# Surrogate-model predictions for possibly hypothetical materials (not simulated directly)

ML-r²SCAN run on orthorhombic TiDy₂S₅ (Pnma), (100) surface, from the bulk band edges (remark: 4f levels left out) finished: CBM depth below vacuum = 4.4 eV
ML-r2SCAN+U shifted to the HSE06 gap run on rhombohedral FeNb₃V₆O₂₄ (R3) finished: refractive index for 589 nm light polarised normal to the c axis = 2.2
ML-r²SCAN run on Ca2Co3PdGe4 (P-4m2) finished: reflectivity (550 nm) = 51 %
ML-r²SCAN run on rhombohedral FeMn₃Co₂ (R3̄m) (remark: probably metallic, and in good metals electrons carry most of the heat) finished: minimum lattice thermal conductivity = 1.4 W m-1 K-1
ML-r2SCAN+rVV10 shifted to the HSE06 gap run on TlGeI (C2/c) finished: refractive-index anisotropy at 589 nm = 0.9
ML-r²SCAN run on Sc12Ni5Bi (Immm) finished: elastic modulus c66 = 36 GPa
ML-r2SCAN shifted to the HSE06 gap run on Ba2ZnZrS5 (Cmc21) finished: direct optical absorption coefficient α at λ = 589 nm = 0 per μm
ML-r²SCAN run on InBiS4 (Imma) finished: Debye temperature = 226 K
ML-r2SCAN+U+rVV10 and HSE06 run on AuCrCl3 (C2/c) finished: intensity of the strongest IR band = 150 km/mol
ML-r2SCAN with HSE06 band edges run on Ba2Ge (Pnma), Ga on Ge's site, in the growth that favours it most (remark: further charges may be stable) finished: formation energy in the +2 charge state with the Fermi level at the valence band maximum = 0.8 eV
ML-r2SCAN shifted to the HSE06 gap run on cubic K₂GeTeO₆ (Fm3̄m) finished: refractive index n (λ = 589 nm) = 2.0
ML-r2SCAN+U run on cubic Tc₂Tm₂O₇ (Fd3̄m) finished: heat capacity per unit mass at constant volume and 298 K = 0.33 J g⁻¹ K⁻¹